Provenance: each value below was estimated by a machine-learned model emulating the named method, and none was calculated or measured. Some random noise has been added.

At the estimated r2SCAN+rVV10 level, the interfacial work of separation for the Mo(110)-on-TiO2-ended cubic perovskite-type SrTiO3(001) interface carrying 11.5 atoms of B per square nanometre (remark: this method failed a lab check: a work of adhesion's change between two substrates) is 2.0 J/m2.
Question: For Ti-ended Ti3SiC2(0001) (312 MAX structure) coated with Rh(111), with a sheet density of 1.1e15 F atoms per cm² at the boundary (remark: not checked against measurements), what is the relaxed adhesion energy (work per area to split the interface, minimized over which surface keeps the impurity) in estimated r2SCAN? Answer: 0.03 J/m2.
Estimated r2SCAN+rVV10 interfacial work of separation for W(110) bonded to WSi2(110) (molybdenum disilicide structure) with S at 3/4 monolayer coverage in between (remark: this method has passed no lab check, and failed one on pairs that react): 1.1 J/m2.
Next is an interface holding 9.5 atoms/nm² of Si between Bi(0001) and Ga2O3(100) (β-gallia structure) (remark: not checked against measurements), where estimated r2SCAN puts the relaxed separation work at about 0.29 J/m2.
For Mo(110) bonded to B-ended TiB2(0001) (aluminium diboride structure) with an amount of Ti equivalent to 3/4 ML in between (remark: this method has passed no lab check, and failed one on pairs that react), we find the estimated r2SCAN+rVV10 relaxed separation energy per unit area to be 5.75 J/m².
Density functional theory with estimated r2SCAN puts the relaxed work of separation (impurity left on the energetically preferred surface) for the Pt(111)/rhombohedral oxyfluoride-type YOF(0001) boundary decorated with F impurities at 1.0e15 cm⁻² (remark: not checked against measurements) at 0.5 J/m2.
The relaxed separation energy per unit area for TiN(001) deposited over O at 0.40 monolayer coverage on TaN(10-10) (tungsten carbide structure) (remark: not checked against measurements), according to estimated r2SCAN, is about 0.2 J/m².
With exchange and correlation described by estimated r2SCAN+rVV10, the work of separation (relaxed, with the impurity staying on whichever surface gives the lower energy) for the Sn(100)/KCl(001) (rock salt structure) interface with C impurities at 6.9e14 cm⁻² (remark: this method failed a lab check: a work of adhesion's change between two substrates) is 0.5 J/m2.
For the NiAl(110)/WSi-ended W5Si3-type W5Si3(110) junction incorporating F at a coverage of 0.58 ML (remark: not checked against measurements), the relaxed work of separation expected from estimated r2SCAN is 0.1 J/m2.
Within the estimated r2SCAN approximation, the relaxed work of separation for a film of Nb(110) on CrB-type NbB(111) with Cl at a coverage of 0.19 ML at the interface (remark: not checked against measurements) takes the value 2.7 J/m².
If estimated r2SCAN is used for Ag(111) in contact with Si2N2O(010) (sinoite structure) across an interface containing F at an areal density of 8.1 nm^-2 (remark: not checked against measurements), the resulting work of adhesion (energy per area to part the interface into relaxed surfaces, leaving the impurity where the energy is lower) is 1.42 J/m².
The estimated r2SCAN number for the relaxed work of separation of the Pt(001)/WO3(010) (monoclinic tungsten trioxide structure) boundary decorated with an amount of S equivalent to 1/2 ML (remark: not checked against measurements) is 0.1 J/m².
For the work of separation (relaxed, with the impurity staying on whichever surface gives the lower energy) of ZrO2(-111) (baddeleyite structure) covered first with 0.95 ML of B and then with Re(0001) (remark: this method failed a lab check: a work of adhesion's change between two substrates), estimated r2SCAN+rVV10 yields 1.7 J/m².
Evaluating the work of separation (relaxed separated slabs minus the joined interface, per unit area, with the impurity on its preferred side) for Au(111)/Pt-ended delafossite-type PtCoO2(0001) with Cl at a coverage of 0.43 ML between film and substrate (remark: not checked against measurements) with estimated r2SCAN gives 0.1 J/m².
The predicted interfacial work of separation (both surfaces relaxed, impurity retained by the one that binds it more strongly) for Li(110) bonded to wurtzite-type ZnO(10-10) with 6.0e14 S atoms per square centimetre in between (remark: this method failed a lab check: a work of adhesion's change between two substrates), using estimated r2SCAN+rVV10, is 1.6 J/m².
Based on estimated r2SCAN+rVV10, the relaxed interfacial work of separation for a layer of Au(111) on a substrate of rock salt-type VC(001) with O at 8.2 atoms per nm² sandwiched between them (remark: this method has passed no lab check, and failed one on pairs that react) is estimated at 0.38 J/m².
Estimated r2SCAN puts the work of separation (relaxed, with the impurity staying on whichever surface gives the lower energy) for Pt(001)/Li2O(110) (antifluorite structure) with O at an areal density of 2.3 nm^-2 between film and substrate (remark: not checked against measurements) at about 1.12 J/m².
